Estimates, from a fitted model

Columns: ML-estimated rigidity [gigapascals]; ML-estimated average volume per atom [Å³]
Ba0.6Ca0.4MgSi2O6: 60, 12.14
P63/mmc GaV2N: 97, 11.66
Sr3Nd2Sc4O12: 80, 13.55
CaGd2Al2O7: 109, 11.07
Ca2MgAsSb: 28.3, 27.4
Eu2Hf2O7: 93, 13.28
Cu0.01Au0.99: 27.7, 16.90
CuGeCl6: 6.7, 26.0
Sr0.02Eu0.98Mg2Sb2: 27.2, 29.7
Lu2TaNbO8: 73, 11.94
CaZn3Se2: 30.5, 21.2
TiMg2H2O5: 64, 9.18
Ca2.96Ba0.04CoRhO6: 51, 12.06
SrNiAsHO5: 43.2, 11.82
HoNiSi14: 63, 17.27
Ba4CuSb3F25: 19.3, 14.86
Ti1.2Co2Sn0.8: 78, 13.92
Mg4Al4Ge5: 28.3, 19.68
Zn2SeO4: 22.6, 13.75
Zr0.95C0.05: 39.3, 22.6
Cu3Si: 61, 11.92
YbCu3Al7: 62, 15.89
Pd5O4: 39.4, 12.39
Gd2IC2: 30.0, 21.4